At the ML-DFT-r2SCAN level, AlTlSe2 (space group R-3m) (remark: without LO-TO splitting) shows a highest zone-center phonon of 329 cm-1.
At the ML-DFT-r2SCAN level, Ru2MgY2 (space group P4/mbm) (remark: without LO-TO splitting) shows a highest zone-center phonon of 270 cm-1.
According to ML-DFT-r2SCAN, LaV2Al20 (space group Fd-3m) (remark: without LO-TO splitting) has a highest zone-center phonon of 418 cm-1.
At the ML-DFT-r2SCAN level, Cu2GeSnO4 (space group I-42m) (remark: without LO-TO splitting) shows a highest zone-center phonon of 731 cm-1.
According to ML-DFT-r2SCAN, K3GdV2O8 (space group P21/m) (remark: without LO-TO splitting) has a highest zone-center phonon of 935 cm-1.
At the ML-DFT-r2SCAN level, C8H12N2S4 (space group P21/c) (remark: without LO-TO splitting) shows a highest zone-center phonon of 3214 cm-1.
At the ML-r²SCAN+rVV10 level, Sn3VCa15Sb2Te22 (space group C2/m) (remark: without LO-TO splitting) shows a highest zone-center phonon of 205 cm-1.
At the ML-r²SCAN+U level, Ba2FeTiO5 (space group Ima2) (remark: without LO-TO splitting) shows a highest zone-center phonon of 711 cm-1.
According to ML-r²SCAN+rVV10, Mg3Ca3SrBa2P4N2 (space group Pcc2) (remark: without LO-TO splitting) has a highest zone-center phonon of 479 cm-1.
According to ML-DFT-r2SCAN, Li8Sn3Ca2 (space group P63mc) (remark: without LO-TO splitting) has a highest zone-center phonon of 405 cm-1.
According to ML-r²SCAN+U, WSr3O6 (space group C2/c) (remark: without LO-TO splitting) has a highest zone-center phonon of 822 cm-1.
According to ML-DFT-r2SCAN, IrGd6I12 (space group R-3) (remark: without LO-TO splitting) has a highest zone-center phonon of 188 cm-1.
According to ML-DFT-r2SCAN, Cr2Ga4O9 (space group P-3c1) (remark: without LO-TO splitting) has a highest zone-center phonon of 718 cm-1.
According to ML-r²SCAN+U, Nb2CuO6 (space group P21/c) (remark: without LO-TO splitting) has a highest zone-center phonon of 867 cm-1.
At the ML-DFT-r2SCAN level, Ba2SiS4 (space group Pbam) (remark: without LO-TO splitting) shows a highest zone-center phonon of 504 cm-1.
At the ML-r²SCAN+U level, AlBaF6 (space group P-1) (remark: without LO-TO splitting) shows a highest zone-center phonon of 603 cm-1.
According to ML-r²SCAN+rVV10, BaOHCl (space group C2/m) (remark: without LO-TO splitting) has a highest zone-center phonon of 3732 cm-1.
At the ML-DFT-r2SCAN level, Pr2PbGe2S8 (space group I4/mmm) (remark: without LO-TO splitting) shows a highest zone-center phonon of 423 cm-1.
According to ML-r²SCAN+rVV10, BiNaSe2 (space group R-3m) (remark: without LO-TO splitting) has a highest zone-center phonon of 180 cm-1.
At the ML-r²SCAN+rVV10 level, Tl2ZnSnS4 (space group I-42m) (remark: without LO-TO splitting) shows a highest zone-center phonon of 357 cm-1.
At the ML-r²SCAN+rVV10 level, In6Al4Ba3N12 (space group Cc) (remark: without LO-TO splitting) shows a highest zone-center phonon of 750 cm-1.
At the ML-PBE0 level, Zr8Rh8Ac8Sr7BaO48 (space group F-43m) (remark: without LO-TO splitting) shows a highest zone-center phonon of 791 cm-1.
According to ML-DFT-HSE06, Ba3SrC8O16 (space group P1) (remark: without LO-TO splitting) has a highest zone-center phonon of 1786 cm-1.
According to ML-DFT-r2SCAN, Sn2GeSe4O12 (space group P21/c) (remark: without LO-TO splitting) has a highest zone-center phonon of 872 cm-1.
At the ML-DFT-HSE06 level, Al2Ca9O12 (space group C2/m) (remark: without LO-TO splitting) shows a highest zone-center phonon of 760 cm-1.
At the ML-r²SCAN+U level, AgNi2Cu3F12 (space group Pm) (remark: without LO-TO splitting) shows a highest zone-center phonon of 537 cm-1.
According to ML-r²SCAN+rVV10, Mg5Te4Se (space group P3m1) (remark: without LO-TO splitting) has a highest zone-center phonon of 315 cm-1.
At the ML-DFT-r2SCAN level, Sr4MgAu2O8 (space group I4/mmm) (remark: without LO-TO splitting) shows a highest zone-center phonon of 619 cm-1.
According to ML-r²SCAN+rVV10, Cr2FeTe4 (space group Fd-3m) (remark: without LO-TO splitting) has a highest zone-center phonon of 244 cm-1.
At the ML-DFT-r2SCAN level, GaLaCaSiO6 (space group P-1) (remark: without LO-TO splitting) shows a highest zone-center phonon of 890 cm-1.
According to ML-DFT-r2SCAN, MnCa2As2 (space group Ibam) (remark: without LO-TO splitting) has a highest zone-center phonon of 257 cm-1.
According to ML-r²SCAN+rVV10, In2MgSeS3 (space group P1) (remark: without LO-TO splitting) has a highest zone-center phonon of 351 cm-1.